Properties predicted by machine learning for possibly hypothetical materials (not simulated directly):

We ran ML-r2SCAN on NiBi2 on AlN(0001) and found that its interfacial energy is 2.01 J m⁻². When titanium monoantimonide deposited on gallium antimonide (001) is calculated with ML-r2SCAN, the interfacial energy is 0.77 J m⁻². When Ta3B4 deposited on 4H-SiC(0001) is calculated with ML-r2SCAN, the interfacial energy is 2.19 J m⁻². We ran ML-r2SCAN on MoNi4 deposited on β-Ga2O3(-201) and found that its interfacial energy is 2.12 J m⁻². We ran ML-r2SCAN on TaPd2 deposited on gallium arsenide (110) and found that its interfacial energy is 0.73 J m⁻². We ran ML-r2SCAN on yttrium dihydride deposited on F-terminated diamond(111) and found that its interfacial energy is -5.25 J m⁻². We ran ML-r2SCAN on titanium trialuminide deposited on zinc oxide (000-1) and found that its interfacial energy is -3.46 J m⁻². We ran ML-r2SCAN on cobalt distannide deposited on silicon(001), with Ti segregated at the interface and found that its interfacial energy is 0.48 J m⁻². When ScZn deposited on silicon(001), with Ag segregated at the interface is calculated with ML-r2SCAN, the interfacial energy is 0.11 J m⁻². We ran ML-r2SCAN on cadmium deposited on cadmium sulfide (000-1) and found that its interfacial energy is 0.30 J m⁻². We ran ML-r2SCAN on YAu on c-BN(001) and found that its interfacial energy is 2.37 J m⁻². When La3Sn7 deposited on gallium arsenide (110) is calculated with ML-r2SCAN, the interfacial energy is 0.12 J m⁻². We ran ML-r2SCAN on YIr2 deposited on aluminum nitride (0001) and found that its interfacial energy is 1.80 J m⁻². We ran ML-r2SCAN on ZrCu5 on InAlAs2(001) and found that its interfacial energy is 0.45 J m⁻². We ran ML-r2SCAN on Er3Si5 deposited on gallium antimonide (110) and found that its interfacial energy is 0.15 J m⁻². We ran ML-r2SCAN on Pt3Pb deposited on zinc telluride (110) and found that its interfacial energy is 0.26 J m⁻². We ran ML-r2SCAN on rhenium deposited on O-terminated diamond(001) and found that its interfacial energy is -0.40 J m⁻². We ran ML-r2SCAN on scandium trialuminide deposited on zinc oxide (0001) and found that its interfacial energy is -5.41 J m⁻². We ran ML-r2SCAN on platinum silicide deposited on Ga2AsSb(110) and found that its interfacial energy is 0.48 J m⁻². We ran ML-r2SCAN on Zr2Ag deposited on β-Ga2O3(100) and found that its interfacial energy is -4.07 J m⁻². We ran ML-r2SCAN on ScAu deposited on AlGaAs2(001) and found that its interfacial energy is 0.05 J m⁻². When Zr2Ga deposited on zinc sulfide (001) is calculated with ML-r2SCAN, the interfacial energy is -0.49 J m⁻². When rhenium monosilicide deposited on AlGaN2(000-1) is calculated with ML-r2SCAN, the interfacial energy is 1.25 J m⁻². When AgZn deposited on indium arsenide (001) is calculated with ML-r2SCAN, the interfacial energy is 0.65 J m⁻².